Machine-learning estimates, not calculations

## Pm-3m LuPd(100) grown on Pa-3 CoS2(100)
surrogate r²SCAN+rVV10 results
work per unit area to separate the interface into two free surfaces: 4.63 J/m2

## interface between Rh(111) and AlF3(11−20)
surrogate r²SCAN+rVV10 results
remark: this method failed a lab check: a work of adhesion's change between two substrates
reversible work per unit area to separate the interface into two free surfaces: 0.3 J/m2

## I4/mcm Ta2Si(112) grown on Cmcm DyCl3(010)
surrogate r²SCAN+rVV10 results
remark: this method failed a lab check: work of separation
work per unit area to separate the interface into two free surfaces: 1.03 J/m2

## P-3m1 NiTe2(0001) grown on P-3m1 MgAl2C2(10-11)
surrogate r²SCAN+rVV10 results
remark: this method failed a lab check: work of separation
work per unit area to separate the interface into two free surfaces: 0.76 J/m2